Estimates, from a fitted model

For each compound: ML-estimated volume per atom [Å³]; ML-estimated bulk modulus [GPa]; ML-estimated thermal conductivity [W/(m K)]; ML-estimated Vickers hardness [GPa]; ML-estimated shear modulus [GPa]
DySn2Cl2 is 27.6 35.3 14 1.2 16.9
CuCe₂Ge₂S₂O₁₄ is 13.15 69 2.7 5.9 37.1
Zr4H6PbN8 is 11.01 85 2.8 6.1 50
Ag₃Te₂P₅H₁₂O₂₄ is 11.11 38.2 0.9 2.3 16.1
CrC₅SeO₇ is 16.32 19.1 4.1 3.5 10.8
In₃H₁₀BrN is 14.11 14.7 1.5 1.0 7.5
V₇H₄O₂ClF is 10.13 128 4.5 6.6 65
Na2Si4O9 is 10.73 107 4.4 9 63
gadolinium nickel arsenide GdNi₂As₂ is 15.85 106 16 3.4 52
CuH₇C₉O is 10.14 12.7 3.1 2.4 6.3
SmNaSe₃F₄O₆ is 14.97 33.4 1.0 2.7 18.7
Fm-3m HfGeNi2 is 13.78 168 9 5.1 54
ErSCl is 26.2 31.5 3.2 2.3 18.6
PrInNi is 21.6 76 10 3.7 28.6
TcCsBrNO₄ is 21.5 14.5 1.1 1.3 7.5
NiB8H5S5 is 13.56 19.7 4.2 3.1 13.4